Surrogate-model predictions

Formula  Space group  System  Theory  Migration barrier [eV]
ZnS  F-43m  interstitial aluminum (Al<sub>i</sub>) diffusion, zinc-blende, +1 charge state  ML-hybrid DFT (HSE06)  1.04